Sm₆Sc₃Cr₂RuO₁₈ [C2/c], T = 300 K; ML-r2SCAN+U; polycrystalline lattice thermal conductivity (100 nm grain size): 3.14 W/m-K
PtSnO₄ [I4/m], T = 300 K; ML-r²SCAN; polycrystalline lattice thermal conductivity (100 nm grain size): 15.2 W/m-K
SrIn₄S₇ [Pmn2₁], T = 300 K; ML-r²SCAN; polycrystalline lattice thermal conductivity (100 nm grain size): 0.57 W/m-K
Ba₂SiTe₄ [P2₁/m], T = 300 K; ML-r2SCAN+rVV10; polycrystalline lattice thermal conductivity (100 nm grain size): 0.50 W/m-K
Ca3GeO5 [R3m], at 300 K; ML-r²SCAN; polycrystalline lattice thermal conductivity (100 nm grain size): 2.75 W/m-K
barium metatantalate [C2/m], T = 300 K; ML-r²SCAN; polycrystalline lattice thermal conductivity (100 nm grain size): 3.14 W/m-K
TeSeO₄ [R-3], T = 300 K; ML-r²SCAN; polycrystalline lattice thermal conductivity (100 nm grain size): 1.94 W/m-K
thorium ditelluride [P-3m1], T = 300 K; ML-r2SCAN+rVV10; polycrystalline lattice thermal conductivity (100 nm grain size): 3.05 W/m-K